Rough figures, taken from calculations and perturbed at random

Q: What does approximate HSE06 give for the Be_Ga-V_Ga complex in wurtzite GaN (remark: Be_Ga–v_Ga(+1) can rearrange into a lower defect; the host may rearrange around Be_Ga–v_Ga(+1); Be_Ga–v_Ga can rearrange into a lower defect)?
A: The energy released by the reaction Be_Ga(0) + v_Ga(+1) → Be_Ga–v_Ga(+1) is 0.48 eV.

Task: estimate the approximate HSE06 result for a nearest-neighbor pair of a V_Al vacancy and substitutional Mg on the Al sublattice in α-Al2O3 (R-3c) (remark: Mg_Al–v_Al(0) can rearrange into a lower defect; Mg_Al–v_Al can rearrange into a lower defect; v_Al can rearrange into a lower defect).
Answer: binding energy for all-neutral constituents 1.05 eV

Q: What does approximate HSE06 give for a vacant O site as a nearest neighbour of C substituting for O in monoclinic Ga2O3?
A: The pair binding energy at total charge -2 is 0.22 eV.

Q: What does approximate HSE06 give for the Zr_La–V_La complex in charge state -2 in La2O3 (hexagonal)?
A: The kinetic barrier to long-range diffusion (within the (0 0 1) plane) is 1.72 eV.

Task: estimate the approximate HSE06 result for interstitial Ga atoms [+3] in zircon, ZrSiO4.
Answer: migration barrier (along [0 0 1]) 0.39 eV

Q: What does approximate r2SCAN give for Br(i)^-1 in InGaAs2 (ordered zinc-blende)?
A: The migration energy (within the (0 0 1) plane) is 0.86 eV.

Task: estimate the approximate r2SCAN result for Zr on Ti moving with a neighbouring V_Ti in TiN (Fm-3m) (rock-salt).
Answer: energy barrier for diffusion (excluding formation) (in all three dimensions) 4.64 eV

Task: estimate the approximate HSE06 result for the Zn_Si-Ni_i complex in diamond cubic Si (Fd-3m).
Answer: position of the 0/-1 level above the VBM 0.93 eV

Q: What does approximate HSE06 give for the In_Zn-N_Se pair in zinc-blende ZnSe?
A: The binding energy of the neutral pair is 3.19 eV.

Q: What does approximate HSE06 give for C at a site normally held by As immediately neighbouring one Be atom in place of a host Al atom in zinc-blende AlAs (remark: Be_Al–C_As(0) may not be converged)?
A: The equilibrium binding energy at the valence band's top is -0.23 eV.

Task: estimate the approximate HSE06 result for zirconium replacing a hafnium atom beside carbon on the oxygen site in monoclinic HfO2 (P21/c).
Answer: ε(+3/+1) measured down from the conduction band edge 2.64 eV

Q: What does approximate HSE06 give for the interstitial Zr atom with charge 0 in diamond (remark: r2SCAN's barrier changed by +0.37 eV from the smaller supercell to the larger, so it may not be converged in the cell's size)?
A: The energy barrier for diffusion (excluding formation) (in all three dimensions) is 3.51 eV.

Q: What does approximate HSE06 give for the Nb_Sn-V_O complex in rutile SnO2 (P42/mnm) (remark: at or just beyond a band edge in HSE06)?
A: The +1/0 level relative to the VBM is 2.85 eV.

Task: estimate the approximate HSE06 result for P substituting for Se paired with one P atom in place of a host Se atom at nearest-neighbour distance in bulk 2H-WSe2 (remark: P_Se–P_Se(0) has its parts in two layers).
Answer: binding energy, neutral complex from neutral partners 0.55 eV

Task: estimate the approximate r2SCAN result for In substituting Ni and migrating via a Ni vacancy in Ni (fcc).
Answer: kinetic barrier to long-range diffusion (in all three dimensions) 1.78 eV

Q: What does approximate r2SCAN give for Cl(i) in the -1 charge state in anatase TiO2?
A: The kinetic barrier to long-range diffusion (within the (0 0 1) plane) is 0.9 eV.

Task: estimate the approximate HSE06 result for O at a site normally held by N and the N vacancy side by side in wurtzite AlN.
Answer: ε(-1/-2) referenced to the valence band edge 4.85 eV

Task: estimate the approximate HSE06 result for a nearest-neighbor pair of a vacancy on the Sr site and Mg replacing a Ti atom in antiferrodistortive SrTiO3 (remark: sensitive to the host's soft mode; the perfect host can distort, which the reference lacks; the host may rearrange around Mg_Ti–v_Sr(0); the host may rearrange around Mg_Ti(0); the host may rearrange around v_Sr(0)).
Answer: defect-pair binding energy for Mg_Ti(0) + v_Sr(0) → Mg_Ti–v_Sr(0) 1.03 eV

Q: What does approximate HSE06 give for a nearest-neighbor pair of P in place of one Te atom and a Na_Cd substitution in zinc-blende CdTe (F-43m)?
A: The fixed-charge binding energy for Na_Cd(-1) + P_Te(-1) + h⁺ → Na_Cd–P_Te(-1) is 0.7 eV.

Q: What does approximate r2SCAN give for interstitially diffusing Ar carrying total charge 0 in quartz-type GeO2?
A: The migration barrier (along [0 0 1]) is 0.04 eV.

Q: What does approximate HSE06 give for Ge at a site normally held by Zr paired with the La_Zr substitutional defect at nearest-neighbour distance in monoclinic ZrO2?
A: The E_B (neutral) is 0.88 eV.

Task: estimate the approximate r2SCAN result for vacancy-mediated carbon diffusion in SnO (P4/nmm) (tetragonal, on O's site, paired with a vacancy of O, charge 0).
Answer: migration energy (within the (0 0 1) plane) 1.2 eV

Q: What does approximate HSE06 give for a single Mg atom replacing B paired with one Si atom in place of a host B atom at nearest-neighbour distance in cubic BN (remark: at or just beyond a band edge in HSE06)?
A: The transition level above valence band (0/-2) is 6.62 eV.

Task: estimate the approximate HSE06 result for one H atom in an interstitial position as a nearest neighbour of a vacancy left by a missing Zn atom in InGaZnO4 (P2/m) (an ordered alloy) (remark: the host may rearrange around v_Zn–H_i(+2); a lower state of v_Zn–H_i(+2) may be missing; the host may rearrange around v_Zn(+1); a lower state of v_Zn(+1) may be missing).
Answer: fixed-charge binding energy for v_Zn(+1) + H_i(+1) → v_Zn–H_i(+2) 1.08 eV